Crystal & Theory & Remark & Φ_m,eff [eV] \\
\hline
NiSi3 on amorphous HfO2 & ML-r2SCAN meta-GGA & a learned potential made the glass; this method failed a lab check & 3.78 \\
largely disordered CaW on amorphous HfO2 & ML-r2SCAN meta-GGA & a learned potential made the glass; this method failed a lab check & 3.34 \\
a-HfSiO₄/largely disordered Tl₃Cr interface & ML-r2SCAN meta-GGA & a learned potential made the glass; this method failed a lab check & 4.03 \\
a-ZrO₂/RuW interface & ML-r2SCAN meta-GGA & a learned potential made the glass; this method failed a lab check & 4.21 \\
a-ZrO₂/TiMg interface & ML-r2SCAN meta-GGA & a learned potential made the glass; this method failed a lab check & 3.60 \\
a-HfO₂/crystalline Ta₃Ru interface, with 4.5 interfacial O atoms per nm² & ML-r2SCAN meta-GGA & a learned potential made the glass; this method failed a lab check & 4.01 \\
CoSi on amorphous HfO2 with 7 O/nm² between them & ML-r2SCAN meta-GGA & a learned potential made the glass; this method failed a lab check & 4.52 \\
crystalline Zr3MoC4 on amorphous Al2O3 & ML-r2SCAN meta-GGA & a learned potential made the glass; this method failed a lab check & 3.91 \\
a-SiO₂/Mn₃Sn interface & ML-r2SCAN meta-GGA & a learned potential made the glass; this method failed a lab check & 4.40 \\
a-ZrO₂/crystalline CoAlN₂ interface, with 7 interfacial O atoms per nm² & ML-r2SCAN meta-GGA & a learned potential made the glass; this method failed a lab check & 4.65 \\
Ir3Sc on amorphous ZrO2 & ML-r2SCAN meta-GGA & a learned potential made the glass; this method failed a lab check & 4.23 \\
a-HfO₂/AlIr interface & ML-r2SCAN meta-GGA & a learned potential made the glass; this method failed a lab check & 3.96 \\